an ML model of a dielectric-dependent hybrid with spin–orbit coupling gives the junction between Na0.5Ag0.5NbO3 and NaTa0.5Sb0.5O3, pseudomorphic on PbZr0.25Ge0.75O3(001) (remark: this method failed a lab check) a valence band lineup (Na0.5Ag0.5NbO3 measured from NaTa0.5Sb0.5O3) of 1.35 eV.
an ML model of a dielectric-dependent hybrid with spin–orbit coupling predicts that KTa0.25Nb0.75O3/BiGa0.5In0.5O3 on PrScO3(001) (remark: this method failed a lab check) has a valence band lineup (KTa0.25Nb0.75O3 measured from BiGa0.5In0.5O3) of -0.63 eV.
an ML model of a dielectric-dependent hybrid with spin–orbit coupling predicts that the junction between YAl0.5Sc0.5O3 and KTaO3, pseudomorphic on Ba0.5Ca0.5GeO3(001) (remark: this method failed a lab check) has a valence band lineup (YAl0.5Sc0.5O3 measured from KTaO3) of 0.10 eV.
an ML model of a dielectric-dependent hybrid with spin–orbit coupling gives β-Ga2O3/β-Al1.5In0.5O3 on β-Al0.5In0.25Ga1.25O3(−201) (remark: this method failed a lab check) a valence band lineup (β-Ga2O3 measured from β-Al1.5In0.5O3) of 0.09 eV.
an ML model of a dielectric-dependent hybrid with spin–orbit coupling predicts that the junction between La0.5Bi0.5ScO3 and LaInO3, pseudomorphic on CaSnO3(001) (remark: this method failed a lab check) has a valence band lineup (La0.5Bi0.5ScO3 measured from LaInO3) of 0.67 eV.
an ML model of a dielectric-dependent hybrid with spin–orbit coupling predicts that the junction between β-(Al0.625Ga0.375)2O3 and β-Al0.25In0.5Ga1.25O3, pseudomorphic on β-Al0.75In0.25GaO3(010) (remark: this method failed a lab check) has a valence band lineup (β-Al1.25Ga0.75O3 measured from β-Al0.25In0.5Ga1.25O3) of -0.22 eV.
an ML model of a dielectric-dependent hybrid with spin–orbit coupling gives the junction between PbHf0.75Ti0.25O3 and KTaO3, pseudomorphic on SrZrO3(001) (remark: this method failed a lab check) a valence band lineup (PbHf0.75Ti0.25O3 measured from KTaO3) of 0.71 eV.
an ML model of a dielectric-dependent hybrid with spin–orbit coupling gives the junction between LaScO3 and Ba0.5Pb0.5HfO3, pseudomorphic on PbGeO3(001) (remark: this method failed a lab check) a valence band lineup (LaScO3 measured from Ba0.5Pb0.5HfO3) of -0.45 eV.
an ML model of a dielectric-dependent hybrid with spin–orbit coupling predicts that the junction between PbSnO3 and AgTaO3, pseudomorphic on LaInO3(001) (remark: this method failed a lab check) has a valence band lineup (PbSnO3 measured from AgTaO3) of -0.06 eV.
an ML model of a dielectric-dependent hybrid with spin–orbit coupling gives the junction between K0.5Ag0.5TaO3 and SrHfO3, pseudomorphic on KNbO3(001) (remark: this method failed a lab check) a valence band lineup (K0.5Ag0.5TaO3 measured from SrHfO3) of 0.55 eV.
an ML model of a dielectric-dependent hybrid with spin–orbit coupling gives the junction between β-Al0.25In0.25Ga1.5O3 and β-AlIn0.25Ga0.75O3, pseudomorphic on β-Al1.5In0.5O3(−201) (remark: this method failed a lab check) a valence band lineup (β-Al0.25In0.25Ga1.5O3 measured from β-AlIn0.25Ga0.75O3) of 0.18 eV.
an ML model of a dielectric-dependent hybrid with spin–orbit coupling gives the junction between PbTiO3 and Sr0.5Pb0.5TiO3, pseudomorphic on PbSnO3(001) (remark: this method failed a lab check) a valence band lineup (PbTiO3 measured from Sr0.5Pb0.5TiO3) of 0.15 eV.
an ML model of a dielectric-dependent hybrid with spin–orbit coupling predicts that the junction between β-(Al0.375Ga0.625)2O3 and β-AlIn0.5Ga0.5O3, pseudomorphic on β-Al0.5In0.25Ga1.25O3(−201) (remark: this method failed a lab check) has a valence band lineup (β-Al0.75Ga1.25O3 measured from β-AlIn0.5Ga0.5O3) of -0.29 eV.
an ML model of a dielectric-dependent hybrid with spin–orbit coupling gives AgNbO3/BiAlO3 on KTaO3(001) (remark: this method failed a lab check) a valence band lineup (AgNbO3 measured from BiAlO3) of 0.27 eV.
an ML model of a dielectric-dependent hybrid with spin–orbit coupling gives β-AlGaO3/β-AlIn0.25Ga0.75O3 on β-Al0.75Ga1.25O3(−201) (remark: this method failed a lab check) a valence band lineup (β-AlGaO3 measured from β-AlIn0.25Ga0.75O3) of -0.22 eV.
an ML model of a dielectric-dependent hybrid with spin–orbit coupling predicts that CaHf0.75Sn0.25O3/NaTa0.25Sb0.75O3 on Ba0.5Sr0.5TiO3(001) (remark: this method failed a lab check) has a valence band lineup (CaHf0.75Sn0.25O3 measured from NaTa0.25Sb0.75O3) of 0.11 eV.
an ML model of a dielectric-dependent hybrid with spin–orbit coupling predicts that Sr0.5Pb0.5Zr0.25Ti0.75O3/CaHfO3 on AgNbO3(001) (remark: this method failed a lab check) has a valence band lineup (Sr0.5Pb0.5Zr0.25Ti0.75O3 measured from CaHfO3) of 1.33 eV.
an ML model of a dielectric-dependent hybrid with spin–orbit coupling gives the junction between K0.5Ag0.5NbO3 and SrZrO3, pseudomorphic on SrZrO3(001) (remark: this method failed a lab check) a valence band lineup (K0.5Ag0.5NbO3 measured from SrZrO3) of 0.92 eV.
an ML model of a dielectric-dependent hybrid with spin–orbit coupling gives the junction between SrZr0.25Sn0.75O3 and LaAl0.5Sc0.5O3, pseudomorphic on NaNbO3(001) (remark: this method failed a lab check) a valence band lineup (SrZr0.25Sn0.75O3 measured from LaAl0.5Sc0.5O3) of -0.62 eV.
an ML model of a dielectric-dependent hybrid with spin–orbit coupling predicts that the junction between La0.5Y0.5InO3 and BaSnO3, pseudomorphic on BaTiO3(001) (remark: this method failed a lab check) has a valence band lineup (La0.5Y0.5InO3 measured from BaSnO3) of 0.75 eV.
an ML model of a dielectric-dependent hybrid with spin–orbit coupling predicts that the junction between BaTi0.75Ge0.25O3 and SrHfO3, pseudomorphic on LaGa0.25Sc0.75O3(001) (remark: this method failed a lab check) has a valence band lineup (BaTi0.75Ge0.25O3 measured from SrHfO3) of 0.73 eV.
an ML model of a dielectric-dependent hybrid with spin–orbit coupling predicts that the junction between PbZr0.25Ti0.75O3 and PbTiO3, pseudomorphic on KTaO3(001) (remark: this method failed a lab check) has a valence band lineup (PbZr0.25Ti0.75O3 measured from PbTiO3) of -0.13 eV.
an ML model of a dielectric-dependent hybrid with spin–orbit coupling predicts that the junction between Sr0.5Ca0.5Hf0.75Sn0.25O3 and LaAl0.5Sc0.5O3, pseudomorphic on SrZr0.75Hf0.25O3(001) (remark: this method failed a lab check) has a valence band lineup (Sr0.5Ca0.5Hf0.75Sn0.25O3 measured from LaAl0.5Sc0.5O3) of -0.63 eV.
an ML model of a dielectric-dependent hybrid with spin–orbit coupling predicts that the junction between K0.5Ag0.5NbO3 and PbSn0.5Ti0.5O3, pseudomorphic on CaHfO3(001) (remark: this method failed a lab check) has a valence band lineup (K0.5Ag0.5NbO3 measured from PbSn0.5Ti0.5O3) of -0.44 eV.
an ML model of a dielectric-dependent hybrid with spin–orbit coupling gives the junction between β-(Al0.75Ga0.25)2O3 and β-(In0.125Ga0.875)2O3, pseudomorphic on β-Al0.75In0.5Ga0.75O3(001) (remark: this method failed a lab check) a valence band lineup (β-Al1.5Ga0.5O3 measured from β-In0.25Ga1.75O3) of -0.23 eV.
an ML model of a dielectric-dependent hybrid with spin–orbit coupling gives Sr0.5Pb0.5Zr0.75Hf0.25O3/La0.5Bi0.5In0.5Y0.5O3 on SrSnO3(001) (remark: this method failed a lab check) a valence band lineup (Sr0.5Pb0.5Zr0.75Hf0.25O3 measured from La0.5Bi0.5In0.5Y0.5O3) of 0.06 eV.
an ML model of a dielectric-dependent hybrid with spin–orbit coupling gives the junction between LaScO3 and PbHf0.5Ti0.5O3, pseudomorphic on KNbO3(001) (remark: this method failed a lab check) a valence band lineup (LaScO3 measured from PbHf0.5Ti0.5O3) of -0.96 eV.
an ML model of a dielectric-dependent hybrid with spin–orbit coupling gives the junction between BaTi0.5Ge0.5O3 and BaZr0.75Sn0.25O3, pseudomorphic on Ba0.5Pb0.5ZrO3(001) (remark: this method failed a lab check) a valence band lineup (BaTi0.5Ge0.5O3 measured from BaZr0.75Sn0.25O3) of 0.64 eV.
an ML model of a dielectric-dependent hybrid with spin–orbit coupling predicts that the junction between NaNbO3 and YAl0.25In0.75O3, pseudomorphic on LSAT(001) (remark: this method failed a lab check) has a valence band lineup (NaNbO3 measured from YAl0.25In0.75O3) of -0.30 eV.
an ML model of a dielectric-dependent hybrid with spin–orbit coupling predicts that the junction between CaHfO3 and Y0.5Bi0.5ScO3, pseudomorphic on PbHfO3(001) (remark: this method failed a lab check) has a valence band lineup (CaHfO3 measured from Y0.5Bi0.5ScO3) of -1.17 eV.
an ML model of a dielectric-dependent hybrid with spin–orbit coupling gives the junction between NaTa0.25Nb0.75O3 and CaHf0.5Ti0.5O3, pseudomorphic on PbSn0.5Ti0.5O3(001) (remark: this method failed a lab check) a valence band lineup (NaTa0.25Nb0.75O3 measured from CaHf0.5Ti0.5O3) of 0.32 eV.
an ML model of a dielectric-dependent hybrid with spin–orbit coupling predicts that β-Al1.25In0.25Ga0.5O3/β-Al0.75Ga1.25O3 on β-Al0.5Ga1.5O3(001) (remark: this method failed a lab check) has a valence band lineup (β-Al1.25In0.25Ga0.5O3 measured from β-Al0.75Ga1.25O3) of -0.13 eV.